Q: What does ML-DFT (r2SCAN) give for As1 Ba2 Mg8 (space group No. 38)?
A: The solar absorptivity of the opaque material is 35.0 %.

Task: estimate the ML-DFT (r2SCAN) result for C1 Nb1 Sc1 Sn1 (space group No. 187).
Answer: solar absorptivity of the opaque material 45.6 %

Q: What does ML-DFT (r2SCAN) give for Ca1 In1 Zn10 (space group No. 47)?
A: The solar absorptivity of the opaque material is 22.0 %.

Q: What does ML-DFT (r2SCAN) give for Au2 Ni6 Pd1 (space group No. 12)?
A: The solar absorptivity of the opaque material is 28.8 %.

Q: What does ML-DFT (r2SCAN) give for SrNiZn5 (space group P4/mmm)?
A: The solar absorptivity of the opaque material is 30.9 %.

Q: What does ML-DFT (r2SCAN) give for Co2 In1 Nd2 (space group No. 71)?
A: The solar absorptivity of the opaque material is 42.3 %.

Task: estimate the ML-DFT (r2SCAN) result for Ca3 Cr4 Ge4 (space group No. 217).
Answer: solar absorptivity of the opaque material 54.9 %

Task: estimate the ML-DFT (r2SCAN) result for Cr4 Ni3 (space group No. 191).
Answer: solar absorptivity of the opaque material 36.1 %

Q: What does ML-DFT (r2SCAN) give for C4 Tc1 Ti2 V2 Zn1 (space group No. 156)?
A: The solar absorptivity of the opaque material is 43.4 %.

Task: estimate the ML-DFT (r2SCAN) result for C3 Ga16 Ge3 Mo9 Si1 (space group No. 164).
Answer: solar absorptivity of the opaque material 47.6 %

Task: estimate the ML-DFT (r2SCAN) result for Ag9 Cu3 Fe1 Ni6 Zr1 (space group No. 1).
Answer: solar absorptivity of the opaque material 34.1 %

Task: estimate the ML-DFT (r2SCAN) result for Cu1 Ge7 Ir7 Pt1 Sr6 (space group No. 71).
Answer: solar absorptivity of the opaque material 48.9 %

Task: estimate the ML-DFT (r2SCAN) result for Sr4Au3Bi (space group R-3m).
Answer: solar absorptivity of the opaque material 46.1 %

Q: What does ML-DFT (r2SCAN) give for Ca1 In1 Pd1 Y1 (space group No. 38)?
A: The solar absorptivity of the opaque material is 39.1 %.

Q: What does ML-r2SCAN+rVV10 give for Bi1 Cd3 Sb6 Sn7 (space group No. 12)?
A: The solar absorptivity of the opaque material is 29.4 %.

Task: estimate the ML-DFT (r2SCAN) result for La3PtAu3 (space group C2/m).
Answer: solar absorptivity of the opaque material 42.7 %